Estimates, from a fitted model

Columns: ML-estimated Debye characteristic temperature [K]; ML-estimated rigidity [GPa]; ML-estimated T_m [kelvins]; ML-estimated compression modulus [GPa]
La5TaCoSi5: 287 45.5 1700 79
SrTm2Te4: 184 22.0 1702 42.7
Nb0.4Os0.4CoSb: 311 65 1542 156
Co$_{0.96}$Fe$_{1.04}$CrGa: 418 73 1431 181
Y$_{2}$N$_{3}$: 482 78 1850 141
SrGa$_{0.35}$Al$_{0.65}$Ge (P-6m2): 274 36.0 1325 51
Ta$_{0.9}$Nb$_{0.1}$B$_{2}$Ir$_{2}$: 256 100 2030 298
GeWS: 379 88 1618 154